Surrogate-model predictions

crystal & space group & case & theory & result \\
\hline
m-HfO$_2$ & - & fluorine replacing oxygen paired with molybdenum replacing hafnium & surrogate HSE06 hybrid DFT & binding energy for neutral pair from neutral constituents (positive = bound) 1.34 eV \\
4H-SiC & - & platinum replacing carbon paired with an oxygen interstitial & ML-estimated HSE06 hybrid DFT & binding energy for neutral pair from neutral constituents (positive = bound) 1.5 eV \\
α-quartz SiO2 & P3221 & Sr on Si's site next to interstitial O & surrogate HSE06 hybrid DFT & binding energy for neutral pair from neutral constituents (positive = bound) 2.63 eV \\
sapphire (Al$_2$O$_3$) & - & indium replacing aluminum paired with tin replacing aluminum & ML-estimated HSE06 hybrid DFT & binding energy for neutral pair from neutral constituents (positive = bound) 0.08 eV \\
wurtzite GaN & P63mc & C on Ga's site next to interstitial Ga & surrogate HSE06 hybrid DFT & binding energy for Fermi energy at the valence band edge (positive = bound) 1 eV \\
ZnO & - & yttrium replacing zinc paired with a manganese interstitial & surrogate HSE06 hybrid DFT & binding energy for Fermi energy at mid-gap (positive = bound) -0.75 eV \\
Si & - & substitutional bismuth paired with a copper interstitial & ML-predicted HSE06 hybrid DFT & binding energy for (Bi$_{\mathrm{Si}}$–Cu$_{\mathrm{i}}$)$^{2+}$ formed from Bi$_{\mathrm{Si}}^{+}$ + Cu$_{\mathrm{i}}^{+}$ (positive = bound) -0.39 eV \\
β-Ga2O3 & C2/m & Br on O's site next to Se on O's site & ML-predicted HSE06 hybrid DFT & binding energy for (Br$_{\mathrm{O}}$–Se$_{\mathrm{O}}$)$^{+}$ formed from Br$_{\mathrm{O}}^{+}$ + Se$_{\mathrm{O}}^{0}$ (positive = bound) 0.09 eV \\